Output of a DFT surrogate (not first-principles results)

Formula & Space group & Case & Theory & Remark & Result \\
\hline
Pt2Pd7Co12 & P-6 & - & ML-r2SCAN meta-GGA & - & energy of formation 0.00 eV/atom \\
amorphous SiO2/HfO2 with an oxide layer of 50% Mg and 50% Sn & - & - & ML-r2SCAN meta-GGA & a learned potential made the glass; this method failed a lab check; the HfO2 is largely crystalline & threshold shift -0.164 V \\
Cu2Se & P43212 & (102) surface & an ML model of the study of adsorption in HSE06+D4 (starting from r²SCAN's structures) & - & adsorption energy of C by HSE06+D4 4.58 eV \\
face-centered cubic Pd & - & dilute-limit Ba incorporation & ML-r2SCAN meta-GGA & - & heat of solution from its element 0.56 eV \\